ML estimates for real and hypothetical materials (not calculations).

When a Ti₂AlC/β-Ga₂O₃ (010) Schottky contact is calculated with ML-r2SCAN, the interfacial energy σ is -2.35 J m-2. When a MoN/InGaP₂ (110) Schottky contact is calculated with ML-r2SCAN, the interfacial energy σ is -2.15 J m-2.